Output of a DFT surrogate for real and hypothetical materials.

compound & space group & method & vacuum work function [eV] \\
\hline
InSi₆N₄(011̄8) slab & R3̄m & ML-PBEsol & 4.45 \\